Learned estimates of DFT results

Calculations on a TaB2(10-11) [P6/mmm]/Ca2Ge(011) [Pnma] junction with ML-r²SCAN+rVV10 (remark: this method failed a lab check) yield an ideal work of separation of 1.60 J m-2.